# Output of a DFT surrogate (not calculations)

La(001) coating on LaScO₃(001)
functional: ML-r2SCAN+rVV10
interfacial distance: 1.78 Å

Sn(100) on TaB(111) (CrB structure)
functional: ML-r2SCAN+rVV10
interfacial distance: 2.14 Å